Values estimated by a neural network (not simulated directly)

[ML-r2SCAN meta-GGA] ScMn2Pd10 (I4/mcm): mean acoustic wave velocity = 2.58 km/s
[ML-r2SCAN+U+rVV10] KCo2BCl8 (P21/m): hole density-of-states effective mass = 9.5 m0
[ML-r2SCAN+rVV10] Al3PSe3 (Immm): modulus of elasticity in tension = 99 GPa
[ML-r2SCAN meta-GGA] YBiS3 (Pnma), (001) surface: predicted electronic band gap of the surface = 1.86 eV